ML-r²SCAN+rVV10 predicts that orthorhombic Sc₃AlO₅F₂ (space group Pmmn, no. 59) has a κL,min of 2.0 W m-1 K-1. ML-DFT-r2SCAN predicts that Hf2Nb5CuB27 (space group Fm-3m) (remark: probably metallic, and in good metals electrons carry most of the heat) has a κL,min of 2.4 W m-1 K-1. ML-DFT-r2SCAN predicts that cubic Ca₁₂Zr₆Co₄Si₇ (space group Fm3̄m, no. 225) (remark: probably metallic, and in good metals electrons carry most of the heat) has a κL,min of 0.81 W m-1 K-1. ML-r²SCAN+rVV10 predicts that CdY2Sb2 (space group P4/mbm) (remark: probably metallic, and in good metals electrons carry most of the heat) has a κL,min of 0.52 W m-1 K-1. ML-DFT-r2SCAN predicts that cubic Ba₃SrO₄ (space group Pm3̄m, no. 221) has a κL,min of 0.77 W m-1 K-1. ML-r²SCAN+U gives Cd3FeRhO6 (space group R-3c) a κL,min of 1.2 W m-1 K-1. ML-DFT-r2SCAN gives tetragonal Ga₇GeO₁₂ (space group P4/mmm, no. 123) (remark: probably metallic, and in good metals electrons carry most of the heat) a κL,min of 1.6 W m-1 K-1. ML-DFT-r2SCAN gives tetragonal AlTiTaO₆ (space group P4₂nm, no. 102) a κL,min of 2.0 W m-1 K-1.